Machine-learning estimates, not calculations

compound; theory; remark; work of separation W_sep [J/m2]
C-terminated ζ-Fe2N-type ditungsten carbide (110)–titanium aluminide (101) interface; ML-predicted r²SCAN+rVV10; this method has passed no lab check, and failed one on pairs that react; 3.69
trigonal AgScSe₂ (101̄2)/orthorhombic ScAlN₂ (010) [wurtzite (10-10)] junction; ML-predicted r²SCAN+rVV10; -; 1.34
rhombohedral KErS₂ (0001)/rhombohedral Sb₂TeSe₂ (0001) junction; ML-predicted r²SCAN+rVV10; -; 0.28
MoSi2-type TaNi₂ (001)/trigonal platinum diselenide (0001) junction; ML-predicted r²SCAN+rVV10; -; 1.9
orthorhombic Sr₃P₄ (110)/cubic rubidium fluoride (100) junction; ML-predicted r²SCAN+rVV10; -; 0.51
L12 VRh₃ (100)/cubic tantalum nitride (100) junction; ML-predicted r²SCAN+rVV10; -; 3.68
cubic Pd₃Sn (111)/tetragonal titanium aluminide (101) junction; ML-predicted r²SCAN+rVV10; -; 3.86
orthorhombic dicobalt silicide (100)/fcc palladium (111) junction; ML-predicted r²SCAN+rVV10; -; 4.21
orthorhombic LaRh (010)/cubic vanadium nitride (100) junction; ML-predicted r²SCAN+rVV10; -; 1.95
cubic iron monosilicide (110)/half-Heusler YNiSb (110) junction; ML-predicted r²SCAN+rVV10; -; 3.05
cubic rubidium auride oxide (110)/orthorhombic antimony trisulfide (100) junction; ML-predicted r²SCAN+rVV10; -; 0.57
hexagonal Y₅Ge₃ (0001)/hexagonal cobalt (101̄0) junction; ML-predicted r²SCAN+rVV10; -; 2.94
P21/c LaVO4(010) on I-42d MgGeAs2(110); ML-predicted r²SCAN+rVV10; -; 0.9
rhombohedral trifluoride-type aluminum fluoride (011̄2)–nickel monoaluminide (110) interface; ML-predicted r²SCAN+rVV10; this method failed a lab check: a work of adhesion's change between two substrates; 0.39
rhombohedral copper gallium oxide (011̄2)/scheelite calcium tungstate (001) junction; ML-predicted r²SCAN+rVV10; -; 0.65
Fm-3m Au(110) on Fm-3m Co2MnGe(110); ML-predicted r²SCAN+rVV10; -; 2.89
rhombohedral trinickel diselenide (112̄0)/pyrite-type palladium diarsenide (110) junction; ML-predicted r²SCAN+rVV10; -; 2.61
fcc copper (111)/L12 NbIr₃ (111) junction; ML-predicted r²SCAN+rVV10; -; 4.04
CoAl(110) on IrO2(100) (rutile structure); ML-predicted r²SCAN+rVV10; this method has passed no lab check, and failed one on pairs that react; 3.65
Cmcm HfSi2(010) on Im-3m Li(110); ML-predicted r²SCAN+rVV10; -; 2.36
cubic ScPt (110)/hexagonal Pt₂Ge (101̄1) junction; ML-predicted r²SCAN+rVV10; -; 3.2
Sr-terminated orthorhombic perovskite-type strontium hafnate (101)–aluminum (001) interface; ML-predicted r²SCAN+rVV10; this method failed a lab check: a work of adhesion's change between two substrates; 1.08
pyrite-type palladium diantimonide (110)/tetragonal copper aluminum disulfide (110) junction; ML-predicted r²SCAN+rVV10; this method failed a lab check: work of separation; 0.95
B2 ErMg (111)/rhombohedral PdCoO₂ (0001) junction; ML-predicted r²SCAN+rVV10; -; 5.69